Approximate values: calculated results with some random noise added.

The approximate DFT-r2SCAN functional places the (0/-) charge transition level above the VBM for the tellurium-copper pair (Te(As)–Cu(Ga)) in gallium arsenide at 0.21 eV.
For the fluorine-fluorine pair (F(O)–F(O)) in hexagonal germanium dioxide, the lowest calculated energy vs. the NN pair (charge +2, separation 3.93 Å) at the approximate DFT-r2SCAN level of theory is 0.31 eV.
Method: approximate DFT-r2SCAN; property: lowest calculated energy vs. the NN pair (charge -2, separation 4.54 Å); structure: N on O's site next to Y on Hf's site in HfZrO4 (Pc, an ordered alloy); value: about -0.2 eV.
[approximate DFT-HSE06] The (2+/+) charge transition level above the VBM for the silicon-boron pair (Si(N)–B(Si)) in beta-silicon nitride (remark: B_Si–Si_N can rearrange into a lower defect) is 1.61 eV.
Note on Ga on Si's site next to interstitial O in 4H-SiC (P63mc): binding energy for neutral defects (> 0 is attractive) with approximate DFT-HSE06 is 0.87 eV.
Q: What is the approximate DFT-r2SCAN (+/0) charge transition level above the VBM for La on Al's site in alpha-Al2O3 (R-3c)? A: 0.02 eV.
Property: binding energy for neutral defects (> 0 is attractive); system: the lithium-indium pair (Li(i)–In(Hf)) in monoclinic hafnium oxide; approximate DFT-HSE06 value: about 5.50 eV.
Note on Si-site Se at the junction of amorphous Ti0.50(Si,Ge)0.50 with Si0.5Ge0.5 (sample no. 13, layer 4, site no. 2, local environment: 2 Ge, 2 Si): ΔSBH for electrons with approximate r2SCAN (VASP, unrelaxed, k points: 4) is about -0.70 eV.
